crystal, space group, system, theory, remark, result
a-Ge27Se18Te55, -, -, ML-r2SCAN+rVV10, a learned potential made the glass, mass per unit volume 5.1 g cm⁻³
dilithium sulfide (Li2S), Fm-3m, at 300 K, ML-r²SCAN, -, isotopically pure lattice thermal conductivity 14 W/m-K
P4/nmm BaHI(001) on R-3c TeO3(01-12), -, -, ML-r2SCAN+rVV10 with HSE06 band edges, -, valence band step from the substrate to the film 2.7 eV
PtW, Cmmm, (010) surface, an ML model of the study of adsorption in HSE06+D4 (starting from r2SCAN's structures), -, oxygen adsorption energy E_ads at the HSE06-D4 level 0.2 eV
a-Ge28Sb27Se23Te22, -, -, ML-r2SCAN+rVV10, a learned potential made the glass, formation energy 0.0 eV/atom
ClLa2MnO5, I4/mcm, -, ML-r2SCAN+U, -, electron effective mass m* 4 m₀
barium zirconium hafnium oxide Ba2Zr2Hf3O12, P-42m, (102) surface, ML-r²SCAN, -, surface energy 1.4 J/m2
As1 Ni3 Te3, P63/m, (10-10) surface, ML-GGA-PBEsol, -, E_vac − EF 4.8 eV